Estimates, from a fitted model

# ML-estimated effective electron mass [m₀]; ML-estimated bulk modulus K [GPa]
BaNa2H2S3 is 0.60 22
Br3Sn is 0.97 11
HfZn3Cr6S14 is 0.428 100
BeSiP2 is 0.362 100
Zn2C is 0.168 140
Sr7Tm6Eu2O19 is 19.0 110
CoTe0.004As2.996 is 1.08 130
Hf0.14Pb0.86Se is 0.096 50